A fitted model's guesses for materials that may not exist (not first-principles results).

Calculations on the Sr$_{0.5}$Pb$_{0.5}$HfO$_3$/Ca$_{0.5}$Pb$_{0.5}$SnO$_3$ heterojunction on a (001) KTaO$_3$ substrate with an ML model of a dielectric-dependent hybrid+SOC (remark: this method failed a lab check) yield a hole barrier from the first layer into the second layer of 0.12 eV.
Calculations on Al$_4$TeS$_2$ (R$\bar{3}$m) with ML-r2SCAN yield a rigidity modulus of 15.3 GPa.
With ML-r2SCAN+U, we obtain for FeLu$_2$AlO$_6$ (P$\bar{6}$m2) a B$_0$ of 192 GPa.
Calculations on hexagonal BN(0001) covered by Rb$_2$S$_3$(110) with ML-r2SCAN+rVV10 with HSE06 band edges yield a hole barrier from the film into the substrate of 2.51 eV.
Calculations on RuB$_2$/GaN(000$\bar{1}$) with ML-r2SCAN yield an interface energy per unit area of 1.97 J/m2.
With ML-r2SCAN+rVV10, we obtain for LaBi3S6 (P21/m) an isotopically pure average lattice thermal conductivity at room temperature (r2SCAN, BTE) of 1.41 W/(m K).
With ML-r2SCAN, we obtain for Ge and Fe on each other's sites in MnFe3Ge4 (R3) (charge: 0) an energy cost of swapping two nearby atoms of 1.36 eV.
With ML-r2SCAN, we obtain for TaNb$_5$Te$_8$ (Pm) a rigidity modulus of 36.2 GPa.
Calculations on largely disordered MoTl/amorphous Al$_2$O$_3$, with 7 interfacial O atoms per nm² with ML-r2SCAN (remark: a learned potential made the glass) yield a work of adhesion W$_{ad}$ for rigid separation of 1.93 J/m2.
Calculations on Sc$_4$In$_2$N (I4/mmm) with ML-r2SCAN+rVV10 yield a rigidity modulus of 45.5 GPa.
Calculations on SbO(PO4) (P212121) with ML-r2SCAN yield a B$_0$ of 81 GPa.
With ML-r2SCAN, we obtain for a neutral oxygen vacancy (VO) in Mg$_2$Nb$_2$O$_7$ (Cmc2$_1$) (O-rich limit) an energy of formation of 5.71 eV.
Calculations on orthorhombic Ba6H6AgClO4 (Cmcm, #63) with ML-HSE06 yield an ion-clamped dielectric constant of 3.76.
Calculations on a (001)-oriented BiTaTe$_2$ surface (P1) with ML-r2SCAN yield a work function of 4.40 eV.
With ML-r2SCAN, we obtain for Ti$_7$SnO$_{16}$ (P2$_1$/m) a B$_0$ of 194 GPa.
Calculations on BaCO$_3$(100) covered by rhombohedral Ga$_2$O$_3$(10$\bar{1}$1) with ML-r2SCAN+rVV10 with HSE06 band edges yield a hole barrier from the film into the substrate of -0.58 eV.